ML estimates for known or invented materials (not first-principles results)

ML-r2SCAN shifted to the HSE06 gap run on BiMg₂ZrO₆ [No. 146] finished: ordinary refractive index at 589 nm = 2.4